Zn8Si7GeSb4P12 [P1], at 300 K
functional: ML-r2SCAN
isochoric heat capacity Cv: 1.70 MJ/(m³ K)

B₂H₄Ni₂O₈ [P2₁/c], at T = 300 K
functional: ML-r2SCAN+rVV10
isochoric heat capacity Cv: 2.74 MJ/(m³ K)

RbInSb [C2/m], at 300 K
functional: ML-r2SCAN
isochoric heat capacity Cv: 1.09 MJ/(m³ K)

Ag₃Sc₂Se₆Y [C2/m], at T = 300 K
functional: ML-r2SCAN+rVV10
isochoric heat capacity Cv: 1.75 MJ/(m³ K)

IrLi₂MnO₆ [C2], at T = 300 K
functional: ML-r2SCAN+U
isochoric heat capacity Cv: 2.99 MJ/(m³ K)

Ag₂BGaS₄ [I-4], at T = 300 K
functional: ML-r2SCAN
isochoric heat capacity Cv: 1.88 MJ/(m³ K)

S₂SbSe₂SnY [Imm2], at T = 300 K
functional: ML-r2SCAN
isochoric heat capacity Cv: 1.51 MJ/(m³ K)

MgHgSn2P4 [I-4], at 300 K
functional: ML-r2SCAN+rVV10
isochoric heat capacity Cv: 1.49 MJ/(m³ K)

Y3MnAlO7 [P63], at 300 K
functional: ML-r2SCAN
isochoric heat capacity Cv: 2.53 MJ/(m³ K)

As₂BaSn [P2₁3], at T = 300 K
functional: ML-r2SCAN+rVV10
isochoric heat capacity Cv: 1.28 MJ/(m³ K)

Li₂NaSb [Fm-3m], at T = 300 K
functional: ML-r2SCAN
isochoric heat capacity Cv: 1.93 MJ/(m³ K)

F₉K₂PaS₅ [P2/c], at T = 300 K
functional: ML-r2SCAN+rVV10
isochoric heat capacity Cv: 1.91 MJ/(m³ K)